Estimates, from a fitted model

Columns: ML-estimated melting temperature [K]; ML-estimated thermal conductivity [W/(m K)]; ML-estimated formation enthalpy [eV/atom]; ML-estimated highest phonon frequency [cm⁻¹]
AgCNSe | 519 1.00 0.33 2211
NaKZrS3 | 1241 1.44 -1.70 365
FeNi7 | 1657 114 -0.08 302
SrLi2 | 547 31.0 -0.02 274
CrSeSi | 1400 4.35 -0.42 457
K3SbO4 | 1358 2.31 -1.85 652
Ge8W | 1022 11.5 0.03 257
Li9MgAs4P21 | 964 3.45 -0.40 540